Estimated by a model fitted to DFT

According to ML-predicted r2SCAN+rVV10, ThRh3 (111)/BaAg2 (011) has a W_sep of 1.96 J m⁻².